Predictions of a model fitted to DFT for real and hypothetical materials

With ML-HSE06, we obtain for C16H20N2OS (space group P-1, no. 2) a predicted E_gap of 3.94 eV. With ML-HSE06 + SOC, we obtain for Si0.125Ge0.875/Ge on GaAs(110) (remark: this method failed a lab check) a VBM of Si0.125Ge0.875 relative to Ge of -0.09 eV. Calculations on the K3P (10-10)/Al2TiO5 (010) interface with ML-r2SCAN+rVV10 with HSE06 band edges yield a VBM of K3P relative to Al2TiO5 of 3.92 eV. Calculations on Bi3BO6 (space group Cmc21, no. 36) with ML-r2SCAN yield a high-frequency dielectric constant ε∞ (r2SCAN) of 5.68.